Predictions of a model fitted to DFT for possibly hypothetical materials (not simulated directly)

O8TiZn6 (space group Fm-3m), 300 K by ML-r2SCAN meta-GGA → frequency at which the normalised accumulated lattice thermal conductivity reaches 50% 57.5 1/cm
La2S3Se3Tm2 (space group R-3) by ML-r2SCAN meta-GGA → splitting of the top two valence bands 0.206 eV
Pm-3m Mg3NF3(100) on Cmc21 Sr2Ta2O7(010) by ML-r2SCAN+rVV10 → shortest distance across the interface 2.05 Å
NPTh2 (space group I41/amd) by ML-r2SCAN meta-GGA → modulus of elasticity 169 GPa